Rough figures, taken from calculations and perturbed at random

{"formula": "rutile TiO₂", "case": "Al_Ti center", "xc": "approximate HSE", "remark": "sensitive to the host's soft mode", "acceptor level (-/0) above Ev [eV]": 0.44}
{"formula": "tetragonal HfSiO₄", "sg": "I4₁/amd", "case": "Va_O-Hᵢ associate", "xc": "approximate HSE", "remark": "the atom fills the vacancy", "transition level (+/3+) above Ev [eV]": 2.25}
{"formula": "c-BN", "case": "Mg_B center", "xc": "approximate HSE", "donor level (0/+) above Ev [eV]": 0.17}
{"formula": "hexagonal GaN", "case": "Be_Ga-Va_N associate", "xc": "approximate HSE", "transition level (0/2+) above Ev [eV]": 1.29}
{"formula": "m-ZrO₂", "case": "Nb_Zr-Si_Zr associate", "xc": "approximate HSE", "acceptor level (-/0) above Ev [eV]": 4.18}
{"formula": "orthorhombic HfO₂", "sg": "Pca2₁", "case": "Si_Hf-Ti_Hf associate", "xc": "approximate HSE", "triple acceptor level (3-/2-) above Ev [eV]": 4.79}
{"formula": "zinc-blende ZnSe", "sg": "F-43m", "case": "In on Zn's site next to a vacancy of Zn", "xc": "approximate HSE", "acceptor level (-/0) above Ev [eV]": 0.37}
{"formula": "zinc-blende GaP", "sg": "F-43m", "case": "Cd on Ga's site next to O on P's site", "xc": "approximate HSE", "transition level (2-/0) above Ev [eV]": 1.68}
{"formula": "sapphire (Al₂O₃)", "case": "C_O-Zr_Al associate", "xc": "approximate HSE", "acceptor level (-/0) above Ev [eV]": 4.88}
{"formula": "diamond cubic Si", "case": "Cᵢ-Oᵢ associate", "xc": "approximate HSE", "donor level (0/+) above Ev [eV]": 0.24}
{"formula": "hexagonal La₂O₃", "sg": "P3̄m1", "case": "Al_La-Va_O associate", "xc": "approximate HSE", "double acceptor level (2-/-) above Ev [eV]": 4.4}
{"formula": "β-Ga₂O₃", "sg": "C2/m", "case": "Be_Ga-Ca_Ga associate", "xc": "approximate HSE", "double acceptor level (2-/-) above Ev [eV]": 1.57}
{"formula": "monoclinic ZrHfO₄", "sg": "Pc", "case": "Sc_Hf-Ta_Hf associate, an ordered alloy", "xc": "approximate HSE", "acceptor level (-/0) above Ev [eV]": 4.52}
{"formula": "rutile SnO₂", "case": "Zn_Sn center", "xc": "approximate HSE", "double acceptor level (2-/-) above Ev [eV]": 1.15}
{"formula": "beta-Si₃N₄", "case": "P_Si-Va_Si associate", "xc": "approximate HSE", "remark": "the host may rearrange around P_Si–v_Si(-1); the host may rearrange around P_Si–v_Si(-2); P_Si–v_Si can rearrange into a lower defect", "double acceptor level (2-/-) above Ev [eV]": 2.49}
{"formula": "C-type Y₂O₃", "case": "F_O-Hᵢ associate", "xc": "approximate HSE", "double acceptor level (2-/-) above Ev [eV]": 5.13}